Neural-network predictions (not simulated directly).

Within ML-G0W0 with spin-orbit coupling, CuO2Pt (Cmme) is found to have a predicted bandgap energy of 1.43 eV.
a NiGe/AlN(000-1) Schottky junction was studied in ML-r2SCAN, where its areal energy density of the interface equals 2.15 J m⁻².